Task: estimate the ML-r2SCAN result for Hf5Co3SiBiB2 in Cmm2, #35.
Answer: unscreened plasma energy of free electrons 2.34 eV

Task: estimate the ML-r2SCAN result for LaY4Ag5HgSe in Immm, #71.
Answer: unscreened plasma energy of free electrons 2.93 eV

Task: estimate the ML-r2SCAN result for B2 YAl.
Answer: unscreened plasma energy of free electrons 3.75 eV

Q: What does ML-r2SCAN give for GdAu2Ge2 in I4/mmm, #139?
A: The unscreened plasma energy of free electrons is 4.76 eV.

Task: estimate the ML-r2SCAN result for BaLa2YRu in P4/mmm.
Answer: unscreened plasma energy of free electrons 2.75 eV

Task: estimate the ML-r2SCAN result for KMg4Ni6Sn2Sb in P-3.
Answer: unscreened plasma energy of free electrons 3.51 eV

Q: What does ML-r2SCAN give for Tm2Sc3InAg4 in P4_2/m, #84?
A: The unscreened plasma energy of free electrons is 2.73 eV.

Q: What does ML-r2SCAN give for Y2Rh5MgSi2 in P4/mbm?
A: The unscreened plasma energy of free electrons is 3.31 eV.

Task: estimate the ML-r2SCAN result for Yb4Os7Ge6 in Im-3m, #229.
Answer: unscreened plasma energy of free electrons 2.09 eV

Task: estimate the ML-r2SCAN result for BaMg2PdZn in P4/mmm, #123.
Answer: unscreened plasma energy of free electrons 3.67 eV

Task: estimate the ML-r2SCAN+rVV10 result for TiNbS4 in P2/m, #10.
Answer: unscreened plasma energy of free electrons 3.50 eV

Task: estimate the ML-r2SCAN result for CaPt3As in I4mm.
Answer: unscreened plasma energy of free electrons 3.76 eV

Task: estimate the ML-r2SCAN result for TiV2RuN4 in R3m, #160.
Answer: unscreened plasma energy of free electrons 3.46 eV

Q: What does ML-r2SCAN give for Hf6Pd2Ga in Immm, #71?
A: The unscreened plasma energy of free electrons is 1.85 eV.

Q: What does ML-r2SCAN give for HfMgAu2Ge4 in P4mm?
A: The unscreened plasma energy of free electrons is 5.02 eV.

Q: What does ML-r2SCAN give for LaMn4CrGe2Pd in I-4m2, #119?
A: The unscreened plasma energy of free electrons is 2.11 eV.